Machine-learning estimates, not calculations

rutile GeO2, sulfur substituting for oxygen beside a K_Ge substitution / ML-HSE06 / binding energy with pair and constituents neutral: 2.68 eV
wurtzite ZnO, C_Zn-Lu_Zn complex / ML-HSE06 / binding energy for C_Zn(+2) + Lu_Zn(+1) → C_Zn–Lu_Zn(+3): -0.45 eV
monoclinic ZrO2, single Na interstitial immediately neighbouring Mg on the Zr sublattice / ML-predicted HSE06 (remark: shallow levels aren't counted) / transition level above valence band (+1/-1): 1.09 eV
monoclinic HfO2, Ba on Hf's site next to Re on Hf's site / ML-predicted HSE06 (remark: shallow levels aren't counted) / ε(0/-1) − E_V: 3.07 eV
4H-SiC (P63mc), As on C's site next to interstitial C / ML-HSE06 / complex binding energy with E_F at mid-gap: 0.08 eV
alpha-Al2O3, nearest-neighbour configuration of Nb on the Al sublattice and Se substituting for O / ML-estimated HSE06 (remark: shallow levels aren't counted) / ε(+3/+2) referenced to the valence band edge: 0.84 eV
wurtzite BeO, Zn-on-Be substitution next to Li substituting for Be / ML-estimated HSE06 (remark: shallow levels aren't counted) / (-1/-3) level measured from the valence band maximum: 8.95 eV
β-Si3N4, +4 state of Zr in interstitial configuration / estimated HSE06 / migration enthalpy: 0.79 eV
bixbyite In2O3 (Ia-3), phosphorus in place of one oxygen atom beside hafnium at an indium site / estimated HSE06 (remark: shallow levels aren't counted) / transition level above valence band (+6/+4): 1.17 eV
β-Ga2O3, Ge_Ga-F_i pair / ML-predicted HSE06 / pair binding energy for a Fermi level at the conduction band's bottom: 0.49 eV
Si, Pt_Si-V_Si pair with charge 0, diamond-cubic / ML-HSE06 / migration barrier: 1.45 eV
α-quartz SiO2, 1NN complex of interstitial Fe with one Sn atom in place of a host Si atom / ML-estimated HSE06 (remark: shallow levels aren't counted) / 0/-1 transition level relative to the CBM (downward): 1.26 eV
cubic BAs, nearest-neighbour configuration of the F-on-As substitution and the Zn-on-B substitution / ML-predicted HSE06 / neutral-state association energy: 2.86 eV
C (Fd-3m), C-site Cr with an adjacent C vacancy, q = 0, diamond-cubic / ML-estimated r2SCAN / migration barrier: 8.45 eV
wurtzite GaN (P63mc), N on Ga's site next to interstitial Na / surrogate HSE06 / binding energy (positive if they attract) (Fermi level at the conduction band's bottom): 1.66 eV
Hf0.5Zr0.5O2 in hafnia's polar orthorhombic form, with Hf and Zr in alternate (001) planes, nearest-neighbour configuration of Re occupying one Hf site and a single Si atom replacing O / ML-estimated HSE06 (remark: shallow levels aren't counted) / thermodynamic charge transition level (+1/0) from the valence band: 3.34 eV
sinoite (Si2N2O), Ag on Si's site next to P on Si's site / ML-HSE06 / fixed-charge binding energy (q = -4): -0.56 eV